{"compound": "Hg0.25Cd0.6875Mg0.0625Te/Hg0.375Cd0.625Se0.5625Te0.4375 on CdTe(110)", "method": "ML-HSE06 + SOC", "remark": "this method failed a lab check", "hole barrier from the first layer into the second layer [eV]": 0.09}
{"compound": "GaAs0.8125P0.1875–Al0.3125Ga0.6875As0.8125P0.1875 heterointerface (substrate: InP(001))", "method": "ML-HSE06 + SOC", "remark": "this method failed a lab check", "hole barrier from the first layer into the second layer [eV]": 0.17}
{"compound": "In0.625Al0.375As–Al0.25Ga0.75As heterointerface (substrate: InP(001))", "method": "ML-HSE06 + SOC", "remark": "this method failed a lab check", "hole barrier from the first layer into the second layer [eV]": -0.20}
{"compound": "In0.0625Ga0.9375As–Al0.9375Ga0.0625As heterointerface (substrate: GaP(001))", "method": "ML-HSE06 + SOC", "remark": "this method failed a lab check", "hole barrier from the first layer into the second layer [eV]": 0.62}
{"compound": "In0.875Al0.125As–CdS0.6875Se0.3125 heterointerface (substrate: InP(001))", "method": "ML-HSE06 + SOC", "remark": "this method failed a lab check", "hole barrier from the first layer into the second layer [eV]": 1.16}
{"compound": "In0.125Ga0.875As–In0.1875Ga0.8125As0.75Sb0.25 heterointerface (substrate: GaAs(001))", "method": "ML-HSE06 + SOC", "remark": "this method failed a lab check", "hole barrier from the first layer into the second layer [eV]": -0.41}
{"compound": "GaP–In0.4375Ga0.5625P heterointerface (substrate: GaAs(001))", "method": "ML-HSE06 + SOC", "remark": "this method failed a lab check", "hole barrier from the first layer into the second layer [eV]": 0.17}
{"compound": "AlAs0.1875Sb0.8125/In0.25Al0.125Ga0.625As on InP(001)", "method": "ML-HSE06 + SOC", "remark": "this method failed a lab check", "hole barrier from the first layer into the second layer [eV]": 0.27}
{"compound": "GaAs0.0625Sb0.9375/In0.3125Al0.6875As0.875P0.125 on GaSb(001)", "method": "ML-HSE06 + SOC", "remark": "this method failed a lab check", "hole barrier from the first layer into the second layer [eV]": 0.71}
{"compound": "In0.25Al0.75Sb–Al0.3125Ga0.6875Sb heterointerface (substrate: AlSb(001))", "method": "ML-HSE06 + SOC", "remark": "this method failed a lab check", "hole barrier from the first layer into the second layer [eV]": -0.16}
{"compound": "Hg0.25Cd0.75S0.0625Te0.9375–Hg0.1875Cd0.8125Te heterointerface (substrate: CdTe(110))", "method": "ML-HSE06 + SOC", "remark": "this method failed a lab check", "hole barrier from the first layer into the second layer [eV]": 0.00}
{"compound": "Cd0.5625Mg0.4375S0.875Te0.125–In0.25Al0.6875Ga0.0625As heterointerface (substrate: GaAs(001))", "method": "ML-HSE06 + SOC", "remark": "this method failed a lab check", "hole barrier from the first layer into the second layer [eV]": -0.96}
{"compound": "AlSb/In0.625Al0.375As0.75P0.25 on InP(110)", "method": "ML-HSE06 + SOC", "remark": "this method failed a lab check", "hole barrier from the first layer into the second layer [eV]": 0.79}
{"compound": "In0.5Ga0.5As0.9375Sb0.0625–In0.0625Ga0.9375As heterointerface (substrate: GaAs(001))", "method": "ML-HSE06 + SOC", "remark": "this method failed a lab check", "hole barrier from the first layer into the second layer [eV]": 0.28}
{"compound": "GaAs0.5625Sb0.4375–Hg0.375Zn0.125Cd0.5Se0.5625Te0.4375 heterointerface (substrate: Al0.125Ga0.875Sb(001))", "method": "ML-HSE06 + SOC", "remark": "this method failed a lab check", "hole barrier from the first layer into the second layer [eV]": 0.53}
{"compound": "AlAs0.3125P0.6875–AlAs0.625P0.375 heterointerface (substrate: GaAs(001))", "method": "ML-HSE06 + SOC", "remark": "this method failed a lab check", "hole barrier from the first layer into the second layer [eV]": -0.09}
{"compound": "Si0.5Ge0.5–InSb heterointerface (substrate: Ge(001))", "method": "ML-HSE06 + SOC", "remark": "this method failed a lab check", "hole barrier from the first layer into the second layer [eV]": -1.09}
{"compound": "GaAs0.3125Sb0.6875/InP on GaSb(110)", "method": "ML-HSE06 + SOC", "remark": "this method failed a lab check", "hole barrier from the first layer into the second layer [eV]": 0.78}
{"compound": "Ge0.875Sn0.125/GaAs on Si(001)", "method": "ML-HSE06 + SOC", "remark": "this method failed a lab check", "hole barrier from the first layer into the second layer [eV]": 0.87}
{"compound": "AlAs0.375Sb0.625–GaAs0.75P0.25 heterointerface (substrate: GaAs(001))", "method": "ML-HSE06 + SOC", "remark": "this method failed a lab check", "hole barrier from the first layer into the second layer [eV]": 0.46}
{"compound": "AlAs0.75P0.25–InAs heterointerface (substrate: In0.125Al0.875Sb(110))", "method": "ML-HSE06 + SOC", "remark": "this method failed a lab check", "hole barrier from the first layer into the second layer [eV]": -0.20}
{"compound": "GaAs0.1875Sb0.8125–GaAs0.8125Sb0.1875 heterointerface (substrate: In0.25Al0.75Sb(001))", "method": "ML-HSE06 + SOC", "remark": "this method failed a lab check", "hole barrier from the first layer into the second layer [eV]": 0.06}
{"compound": "Al0.3125Ga0.6875N–Mg0.375Cd0.125Zn0.5O heterointerface (substrate: ZnO(10−10))", "method": "ML-HSE06 + SOC", "remark": "this method failed a lab check", "hole barrier from the first layer into the second layer [eV]": 0.16}
{"compound": "In0.75Ga0.25As0.5625P0.4375/AlP on In0.6875Al0.3125As(001)", "method": "ML-HSE06 + SOC", "remark": "this method failed a lab check", "hole barrier from the first layer into the second layer [eV]": 0.38}